Predictions of a model fitted to DFT:

formula, space group, method, conduction-band effective mass [m₀]
C13H13AgN4O3Cr, P-1, ML-r²SCAN+rVV10, 9.2